compound, space group, functional, formation energy [eV/atom]
Si5H9Cl2O3As, P-1, ML-r2SCAN+rVV10, -0.80
ScZrCuGa, F-43m, ML-r2SCAN, -0.41
orthorhombic K2TiTe3, Cmc21, ML-r2SCAN, -1.06
AgNiAl2, R-3m, ML-r2SCAN, -0.35
monoclinic Ba10La5AlAg8, C2/m, ML-r2SCAN, -0.16
orthorhombic BiCdZnO2(PO4), Pnma, ML-r2SCAN, -1.84
BaCa4Ag5Te2F11, P4mm, ML-r2SCAN, -2.81
Cu19Sn20I, Pnma, ML-r2SCAN+rVV10, 0.02